# Properties predicted by machine learning for possibly hypothetical materials (not first-principles results)

compound; symmetry; case; theory; remark; result
Sn₇RuO₁₆; P1; vacancy-mediated O self-diffusion, ion charge: -2, path: the easiest; ML-r2SCAN on a learned potential's paths; -; migration energy barrier 1.30 eV
SiO₂ with an Ag₃La overlayer; -; -; ML-r²SCAN; "a learned potential made the glass; this method failed a lab check"; effective metal work function 3.34 eV
In0.5625Al0.4375As0.625P0.375/Cd0.125Mg0.875Se on InP(110); -; -; ML-HSE06+SOC; this method failed a lab check; valence band lineup (In₀.₅₆₂₅Al₀.₄₃₇₅As₀.₆₂₅P₀.₃₇₅ measured from Cd₀.₁₂₅Mg₀.₈₇₅Se) 1.40 eV
ScGa7Sb4P4; Cm; at 300 K; ML-r²SCAN; -; lattice thermal conductivity κ_pure of isotopically pure material 12.6 W/m·K
non-crystalline Si–C–N–H (54 at.% Si, 11 at.% C, 21 at.% N and 14 at.% H, density 2.140 g/cm³); -; -; ML-r²SCAN; a learned potential made the glass; static relative permittivity 10.7
SrLa₄Zn₃Sn₇; R3m; one zinc and one tin atom with their lattice sites swapped, charge: 0; ML-r²SCAN; -; formation energy of a close antisite pair 0.51 eV
non-crystalline Ta₀.₄₈Zr₀.₃₃Al₀.₁₉O₂.₁₄₅; -; -; ML-r2SCAN+rVV10; a learned potential made the glass; ΔE_form -3.26 eV atom⁻¹
Bi(0001) in contact with Zr-terminated SrZrO₃(101); -; -; ML-r2SCAN+rVV10 with HSE06 band edges; -; E_c − E_F at the interface 2.61 eV
non-crystalline Ga₃₈Se₃₃Te₂₉; -; -; ML-r²SCAN; a learned potential made the glass; static relative permittivity 14.2
MoRu on amorphous Al2O3 with 7 O/nm² between them; -; -; ML-r²SCAN; a learned potential made the glass; ideal work of separation with unrelaxed surfaces 1.93 J m⁻²
LaScGa₂; P4/mmm; (110)-oriented surface; an ML model of the study of adsorption in HSE06 (starting from r2SCAN's structures); -; CO adsorption energy (HSE06) -1.58 eV
Hf₂TaCN₂; I4/mmm; (001)-oriented surface; ML-r²SCAN; -; WF 2.38 eV
SrCa₂BiN; P4/mmm; (001)-oriented surface, from the bulk band edges; ML-r²SCAN; -; ionisation energy 1.92 eV
LaRh(001) on a MnF₂(110) substrate; -; -; ML-r2SCAN+rVV10; this method failed a lab check; work of separation (WoS) 1.29 J m⁻²
VMoCoB₂; P4/mbm; (101)-oriented surface; ML-r²SCAN; -; surface energy per unit area 3.47 J m⁻²
single-layer ZrS₃ supported on Ni(100); -; -; ML-r2SCAN+rVV10; -; work of separation without relaxation 3.82 J m⁻²
In₀.₈₁₂₅Ga₀.₁₈₇₅As₀.₅P₀.₅/GaAs₁₋ₓPₓ (x = 0.125) heterojunction, coherently strained to (001)-oriented GaAs; -; -; ML-HSE06+SOC; this method failed a lab check; valence band lineup (In₀.₈₁₂₅Ga₀.₁₈₇₅As₀.₅P₀.₅ measured from GaAs₀.₈₇₅P₀.₁₂₅) 0.04 eV
amorphous Si87Ti9Al4 oxynitride with 12% N; -; -; ML-r²SCAN; a learned potential made the glass; energy of formation per atom -2.67 eV atom⁻¹
crystalline Zr3ScC4 on amorphous ZrO2; -; -; ML-r²SCAN; "a learned potential made the glass; this method failed a lab check"; effective metal work function 3.63 eV
Ca₄TeS₃; R3m; (112̄0)-oriented surface; ML-r2SCAN+rVV10; -; surface energy per unit area 0.54 J m⁻²
Y₆MgFe₃Ag₂; P6̄; one silver and one iron atom with their lattice sites swapped, charge: 0; ML-r²SCAN; -; formation energy of a close antisite pair -0.06 eV
Nb₃Fe₃N; Fd3̄m; (111)-oriented surface; ML-r2SCAN+rVV10; -; surface energy per unit area 2.85 J m⁻²
Cu2ZnSnSe4; I-42m; -; ML-r²SCAN; -; orientation-averaged linear expansion coefficient α(300 K) 9.8 ×10⁻⁶ K⁻¹
Ti₄Sn₂N; I4/mmm; -; ML-r²SCAN; -; shear modulus μ 46.3 GPa
β-Al0.25In0.5Ga1.25O3/β-Ga2O3 on β-Al0.5Ga1.5O3(010); -; -; an ML model of a dielectric-dependent hybrid+SOC; this method failed a lab check; valence band lineup (β-Al₀.₂₅In₀.₅Ga₁.₂₅O₃ measured from β-Ga₂O₃) 0.20 eV
SrₓPb₁₋ₓTiO₃ (x = 0.5)/NaSbO₃ heterojunction, coherently strained to (001)-oriented PrScO₃; -; -; an ML model of a dielectric-dependent hybrid+SOC; this method failed a lab check; conduction band lineup (NaSbO₃ measured from Sr₀.₅Pb₀.₅TiO₃) -1.39 eV
MgHfI₆; P3̄1c; (0001)-oriented surface; ML-r2SCAN+rVV10; -; ionisation energy 6.49 eV
Mg₂ZnSb₃P₃O₁₅; P2₁/c; -; ML-r2SCAN+U and HSE06; -; static dielectric constant κ 11.0
single-layer PtSe₂ supported on VTe₂; -; -; ML-r2SCAN+rVV10 with HSE06 band edges; this method failed a lab check; E_c − E_F at the interface 0.81 eV
Al₄Sb₂Te₂Se; Cc; -; ML-HSE06; -; predicted E_gap 2.04 eV
KTaₓNb₁₋ₓO₃ (x = 0.5)/BaSnO₃ heterojunction, coherently strained to (001)-oriented BaSn₀.₅Ti₀.₅O₃; -; -; an ML model of a dielectric-dependent hybrid+SOC; this method failed a lab check; valence band lineup (KTa₀.₅Nb₀.₅O₃ measured from BaSnO₃) 0.53 eV
CuSe₂(010) deposited on TlBr(110); -; -; ML-r2SCAN+rVV10 with HSE06 band edges; this method failed a lab check; E_c − E_F at the interface 1.13 eV